# Estimates from a network trained on simulations for materials that may not exist (not simulated directly)

crystalline Hf3MoC4 on amorphous HfO2 with 4.5 O/nm² between them was studied in ML-r2SCAN (remark: a learned potential made the glass), where its unrelaxed work of separation equals 3.58 J/m².

Within ML-r2SCAN, SrLaSc4Sn18 (C2/m) is found to have a formation energy of -0.35 eV/atom.